Task: estimate the ML-r2SCAN+rVV10 result for K(110) [Im3̄m]/TiSb₂(112) [I4/mcm] (remark: this method failed a lab check).
Answer: work of separation 1.0 J/m²